Estimated by a model fitted to DFT

{"formula": "orthorhombic BaPd (010) deposited on hcp Lu (10-10)", "xc": "ML-r2SCAN+rVV10", "work of separation [J/m²]": 1.62}
{"formula": "hexagonal SrAg5 (10-10) deposited on cubic TiIr3 (111)", "xc": "ML-r2SCAN+rVV10", "work of separation [J/m²]": 2.67}
{"formula": "R-3m Sb(0001) on I-42d CaGeN2(110)", "xc": "ML-r2SCAN+rVV10", "remark": "this method failed a lab check: work of separation", "work of separation [J/m²]": 0.48}
{"formula": "fcc Pt (110) deposited on hexagonal CuScO2 (10-10)", "xc": "ML-r2SCAN+rVV10", "remark": "this method failed a lab check: work of separation", "work of separation [J/m²]": 1.61}
{"formula": "orthorhombic InS (100) deposited on orthorhombic Sr2Ta2O7 (010)", "xc": "ML-r2SCAN+rVV10", "work of separation [J/m²]": 0.46}
{"formula": "B2 YAg (100) deposited on cubic PrN (100)", "xc": "ML-r2SCAN+rVV10", "remark": "this method failed a lab check: work of separation", "work of separation [J/m²]": 2.24}
{"formula": "fcc Pd (100) deposited on hexagonal NbN (10-10)", "xc": "ML-r2SCAN+rVV10", "work of separation [J/m²]": 2.64}
{"formula": "Li (110)–brookite-structured TiO2 (001) interface", "xc": "ML-r2SCAN+rVV10", "remark": "this method failed a lab check: a work of adhesion's change between two substrates", "work of separation [J/m²]": 2.14}
{"formula": "Pd(111) on Ti2N(110) (anti-rutile structure)", "xc": "ML-r2SCAN+rVV10", "remark": "this method has passed no lab check, and failed one on pairs that react", "work of separation [J/m²]": 4.33}
{"formula": "tetragonal Mn2Au (001) deposited on tetragonal Nb4O5 (100)", "xc": "ML-r2SCAN+rVV10", "work of separation [J/m²]": 3.21}
{"formula": "Pnma TiSi(110) on P-3m1 Zr5Te6(11-20)", "xc": "ML-r2SCAN+rVV10", "work of separation [J/m²]": 1.74}
{"formula": "cubic CoAl (110) deposited on trigonal Ge2As2Te5 (0001)", "xc": "ML-r2SCAN+rVV10", "remark": "this method failed a lab check: work of separation", "work of separation [J/m²]": 1.39}
{"formula": "hexagonal ZrB2 (11-20) deposited on fcc Al (111)", "xc": "ML-r2SCAN+rVV10", "work of separation [J/m²]": 3.24}
{"formula": "Cd(0001) on HfO2(100) (polar orthorhombic hafnia structure)", "xc": "ML-r2SCAN+rVV10", "remark": "this method failed a lab check: a work of adhesion's change between two substrates", "work of separation [J/m²]": 0.55}
{"formula": "orthorhombic SrNbO3 (010) deposited on tetragonal Si3Ge (112) [diamond structure (110)]", "xc": "ML-r2SCAN+rVV10", "remark": "this method failed a lab check: work of separation", "work of separation [J/m²]": 1.81}
{"formula": "rhombohedral MoB2 (10-14) deposited on rhombohedral TlSbTe2 (0001)", "xc": "ML-r2SCAN+rVV10", "remark": "this method failed a lab check: work of separation", "work of separation [J/m²]": 0.83}
{"formula": "tetragonal WSi2 (101) deposited on hexagonal WC (10-10)", "xc": "ML-r2SCAN+rVV10", "work of separation [J/m²]": 3.77}
{"formula": "orthorhombic Pt2Ge3 (100) deposited on hexagonal CaAgP (0001)", "xc": "ML-r2SCAN+rVV10", "remark": "this method failed a lab check: work of separation", "work of separation [J/m²]": 1.58}
{"formula": "α-Pt2Si (112) deposited on tetragonal Hf2Si (101)", "xc": "ML-r2SCAN+rVV10", "work of separation [J/m²]": 3.8}
{"formula": "rhombohedral Bi (01-12) deposited on orthorhombic Ag2GeS3 (110)", "xc": "ML-r2SCAN+rVV10", "remark": "this method failed a lab check: work of separation", "work of separation [J/m²]": 0.62}
{"formula": "Ir (111)–BaF2 (111) interface", "xc": "ML-r2SCAN+rVV10", "remark": "this method failed a lab check: a work of adhesion's change between two substrates", "work of separation [J/m²]": 0.59}
{"formula": "cubic RuAl (100) deposited on rhombohedral NaHF2 (11-20)", "xc": "ML-r2SCAN+rVV10", "remark": "this method failed a lab check: work of separation", "work of separation [J/m²]": 0.9}
{"formula": "Ruddlesden-Popper Ca3Ti2O7 (110) deposited on fergusonite GdNbO4 (010)", "xc": "ML-r2SCAN+rVV10", "work of separation [J/m²]": 1.16}
{"formula": "tetragonal TiAl3 (001) deposited on hexagonal ZrB2 (0001)", "xc": "ML-r2SCAN+rVV10", "work of separation [J/m²]": 5.43}
{"formula": "hexagonal Pr (0001) deposited on tetragonal Sr2TiO4 (001)", "xc": "ML-r2SCAN+rVV10", "remark": "this method failed a lab check: work of separation", "work of separation [J/m²]": 1.34}
{"formula": "tetragonal TiH2 (101) deposited on tetragonal Mo2B (211)", "xc": "ML-r2SCAN+rVV10", "work of separation [J/m²]": 3.6}
{"formula": "α-MoGe2 (100) deposited on cubic YZn (100)", "xc": "ML-r2SCAN+rVV10", "work of separation [J/m²]": 3.38}
{"formula": "Fm-3m ThN(100) on Fm-3m CaS(100)", "xc": "ML-r2SCAN+rVV10", "remark": "this method failed a lab check: work of separation", "work of separation [J/m²]": 0.76}
{"formula": "tetragonal HgCdTe2 (100) [zincblende (110)] deposited on tetragonal AlInP2 (112) [zincblende (110)]", "xc": "ML-r2SCAN+rVV10", "work of separation [J/m²]": 0.63}
{"formula": "B2 TiTc (100) deposited on cubic LaPt2 (110)", "xc": "ML-r2SCAN+rVV10", "work of separation [J/m²]": 3.65}
{"formula": "tetragonal Mo5Si3 (110) deposited on rhombohedral RbLuO2 (10-14)", "xc": "ML-r2SCAN+rVV10", "remark": "this method failed a lab check: work of separation", "work of separation [J/m²]": 1.04}
{"formula": "trigonal Ta2C (01-11) deposited on monoclinic NbSb2 (10-1)", "xc": "ML-r2SCAN+rVV10", "work of separation [J/m²]": 2.12}